Estimates, from a fitted model

For each compound: ML-estimated coefficient of thermal conductivity [W/(cm K)]; ML-estimated rigidity modulus [GPa]; ML-estimated bulk modulus K [gigapascals]; ML-estimated ΔH_f [eV/atom]; ML-estimated mean atomic volume [Å³ per atom]
cubic Hf₃Co₃Sb₄ (#220) = 0.0447, 80, 131, -0.61, 18.16
Al₀.₆AsIn₀.₄ = 0.074, 36.0, 70, -0.47, 24.6
Ag(SbSe)2 = 0.0058, 16.0, 42.7, -0.19, 26.0
Ga₀.₉₆Cr₀.₀₄Se = 0.094, 19.2, 34.4, -0.84, 24.2
HoPS = 0.0342, 59, 100, -1.74, 19.24
tetragonal Ba₀.₂₅Eu₀.₇₅Fe₂As₂ (#139) = 0.0233, 39.2, 53, -0.66, 19.25
Eu6Be2Ge6O23 = 0.0396, 55, 134, -2.78, 12.85
Cu₂PtO₄ = 0.060, 42.3, 146, -0.71, 11.21
CaAu₂F₈ = 0.0118, 11.7, 19.5, -1.95, 15.18
lithium aluminum disulfide = 0.104, 23.4, 50, -1.50, 19.69
BrCl₅ = 0.0097, 4.10, 6.7, -0.14, 28.7
Pr₃Sm₂Sb₃Se₆O₆ = 0.0131, 30.6, 66, -2.24, 20.8
Si₂Mn₃O₆ = 0.0307, 52, 117, -2.55, 11.63
Au0.77Ga0.23N (P63mc) = 0.089, 34.5, 99, 0.43, 14.53
KNaO = 0.0267, 19.9, 40.5, -1.36, 17.13
BaLi₂GeTe₄ = 0.0113, 12.2, 25.7, -0.99, 31.1
TiNiPb = 0.063, 54, 118, -0.33, 18.11
FeNiP = 0.0367, 74, 180, -0.51, 11.28
Rb₀.₆K₀.₄F = 0.0180, 14.5, 29.6, -2.91, 21.1
In₂Ru₃S₂ = 0.0461, 54, 109, -0.41, 17.43
Ho₃NbSe₇ = 0.0074, 34.1, 67, -1.65, 23.1
Ca₃ZrO₅ = 0.0343, 68, 113, -3.50, 13.61
Ca₄Mn₂S = 0.0202, 18.9, 36.7, -0.60, 27.6
ZnGeSb₂ = 0.074, 28.6, 57, -0.08, 28.1